All results below come from a machine-learned surrogate that estimates what the named method would give; none is a calculation or measurement. Some random noise has been added.

The binding energy (positive if they attract) (between neutral defects) for a defect pair of a substitutional Cl atom and a substitutional In atom (Cl_Si–In_Si) in silicon, according to ML-predicted DFT-HSE06, is about 2.2 eV.
The short answer is that the ML-predicted r²SCAN+rVV10 work of adhesion (energy per area to part the interface into relaxed surfaces, leaving the impurity where the energy is lower) for strontium (111) deposited over 1.3e15 H atoms per square centimetre on TaN-terminated ditantalum nitride (-12-11) (ε-Fe2N structure) (remark: this method has passed no lab check, and failed one on pairs that react) is 1.8 J m⁻².
We report the ML-predicted DFT-HSE06 attachment energy (one extra neutral interstitial joining a neutral cluster, positive if bound) for interstitial C attached to a vacancy whose nearest neighbours include one Te in diamond cubic Si (Fd-3m) as 4.60 eV.
As for a cluster of two Sb and one In substituted next to a vacancy in diamond cubic Si (Fd-3m), the full dissociation energy (cost of separating the cluster into a vacancy and individual dopants, all neutral) with ML-predicted DFT-HSE06 comes out at 5.0 eV.
This section concerns the SbSn2V cluster in diamond cubic Si (Fd-3m) (remark: all defects neutral), whose overall binding energy in ML-predicted DFT-HSE06 is 3.4 eV.
The entry for Be substituting for Ge at the interface that germanium (001) forms with tantalum carbide (rock salt) (remark: an idealized interface) records the ML-predicted DFT-r2SCAN interfacial dopant segregation energy as about -1.1 eV.
[ML-predicted DFT-r2SCAN] The interfacial dopant segregation energy for the Y₂In (relaxed from COD 1539401)/silicon (001) interface with a single As atom replacing Si (remark: an idealized interface) is -1.2 eV.
The short answer is that the ML-predicted DFT-HSE06 total binding energy (neutral cluster relative to all its separate neutral parts, positive if bound) for a vacancy whose nearest neighbours include one Be and one Se in silicon-I is 4.36 eV.
